Estimated by a model fitted to DFT

R-3m Bi(0001) on Im-3m Mo(111) was studied in ML-predicted r2SCAN+rVV10, where its work of separation equals 2.14 J/m2.
Within ML-predicted r2SCAN+rVV10, P6/mmm CoSn(10-10) on Pna21 LiB3O5(210) (remark: this method failed a lab check: work of separation) is found to have a work of separation of 0.96 J/m2.
I4/mcm W5Si3(101) grown on Cmcm NbB(010) was studied in ML-predicted r2SCAN+rVV10, where its work of separation equals 4.71 J/m2.
P63/mmc Zr2InN(10-10) grown on Fm-3m Ni(111) was studied in ML-predicted r2SCAN+rVV10, where its work of separation equals 2.45 J/m2.